Estimated by a model fitted to DFT

Pnma Pd$_{3}$B(110) on a Pnma Ni$_{2}$Si(001) substrate | ML-estimated r²SCAN+rVV10 | W$_{sep}$: 3.53 J/m²
Cmcm NbB(111) on an I4$_{1}$/amd Sn(101) substrate | ML-estimated r²SCAN+rVV10 | W$_{sep}$: 2.38 J/m²
R-3m PdCoO2(01-12) on P6/mmm SrAg5(10-10) | ML-estimated r²SCAN+rVV10 | W$_{sep}$: 2.01 J/m²
P4/mmm Sr$_{2}$Nb$_{5}$O$_{9}$(001) on a Fm$\bar{3}$m Ca(100) substrate | ML-estimated r²SCAN+rVV10 | W$_{sep}$: 1.59 J/m²
P2$_{1}$/m TaSe$_{3}$(001) on a Fm$\bar{3}$m Rb$_{2}$TeCl$_{6}$(110) substrate | ML-estimated r²SCAN+rVV10 (remark: this method failed a lab check: work of separation) | W$_{sep}$: 0.23 J/m²
P$\bar{3}$m1 ZrTe$_{2}$(0001) on a Pm$\bar{3}$m MgPd(100) substrate | ML-estimated r²SCAN+rVV10 | W$_{sep}$: 1.3 J/m²
Pm$\bar{3}$m YAg(110) on a Pm$\bar{3}$m LaMg(100) substrate | ML-estimated r²SCAN+rVV10 | W$_{sep}$: 1.59 J/m²
Fdd2 Au2O3(010) on P2/c YTaO4(010) | ML-estimated r²SCAN+rVV10 | W$_{sep}$: 1.45 J/m²
R$\bar{3}$ CrBr$_{3}$(0001) on a P6$_{3}$/mmc WSe$_{2}$(0001) substrate | ML-estimated r²SCAN+rVV10 | W$_{sep}$: 0.25 J/m²
I-42d CuGaSe2(110) on Fm-3m CaS(100) | ML-estimated r²SCAN+rVV10 | W$_{sep}$: 0.56 J/m²
Pm$\bar{3}$m FeCo(110) on a Pm$\bar{3}$m ZrRh$_{3}$(100) substrate | ML-estimated r²SCAN+rVV10 | W$_{sep}$: 4.24 J/m²
Fm$\bar{3}$m TbAs(100) on a P4$_{2}$/mnm GeO$_{2}$(100) substrate | ML-estimated r²SCAN+rVV10 (remark: this method failed a lab check: work of separation) | W$_{sep}$: 1 J/m²
Ir(111) in contact with Al-terminated V$_{2}$AlC(0001) (211 MAX structure) | ML-estimated r²SCAN+rVV10 (remark: this method has passed no lab check, and failed one on pairs that react) | W$_{sep}$: 5.01 J/m²
R$\bar{3}$m RbLaSe$_{2}$(0001) on a Fm$\bar{3}$m LiBr(100) substrate | ML-estimated r²SCAN+rVV10 | W$_{sep}$: 0.17 J/m²
Zr(0001) in contact with Li$_{2}$CO$_{3}$(001) (zabuyelite structure) | ML-estimated r²SCAN+rVV10 (remark: this method failed a lab check: a work of adhesion's change between two substrates) | W$_{sep}$: 0.62 J/m²
P6$_{3}$mc MoN(10$\bar{1}$0) on a F$\bar{4}$3m InP(100) substrate | ML-estimated r²SCAN+rVV10 (remark: this method failed a lab check: work of separation) | W$_{sep}$: 2.14 J/m²
Fd$\bar{3}$m HfMo$_{2}$(111) on a P6$_{3}$mc BeO(0001)B substrate | ML-estimated r²SCAN+rVV10 (remark: this method failed a lab check: work of separation) | W$_{sep}$: 2.92 J/m²
Fm$\bar{3}$m LaBi(100) on a Cmcm TiSi$_{2}$(021) substrate | ML-estimated r²SCAN+rVV10 | W$_{sep}$: 1.3 J/m²
CuPd(110) on TiSi2(111) (C49 structure) | ML-estimated r²SCAN+rVV10 (remark: this method has passed no lab check, and failed one on pairs that react) | W$_{sep}$: 3.47 J/m²
Pmmn Cu$_{3}$Sn(100) on an Immm Ti$_{3}$B$_{4}$(001) substrate | ML-estimated r²SCAN+rVV10 | W$_{sep}$: 2.78 J/m²
I$\bar{4}$2d CuGaS$_{2}$(110) on a Fm$\bar{3}$m Rb$_{2}$TeCl$_{6}$(110) substrate | ML-estimated r²SCAN+rVV10 | W$_{sep}$: 0.35 J/m²
Pm$\bar{3}$n Nb$_{3}$Sn(110) on an Im$\bar{3}$m Mo(110) substrate | ML-estimated r²SCAN+rVV10 | W$_{sep}$: 5.08 J/m²
Pm$\bar{3}$m HfIr$_{3}$(111) on a R$\bar{3}$m AgScO$_{2}$(0001) substrate | ML-estimated r²SCAN+rVV10 (remark: this method failed a lab check: work of separation) | W$_{sep}$: 2.1 J/m²
Fd$\bar{3}$m LaNi$_{2}$(110) on a P6$_{3}$/mmc Cd(0001) substrate | ML-estimated r²SCAN+rVV10 | W$_{sep}$: 2.01 J/m²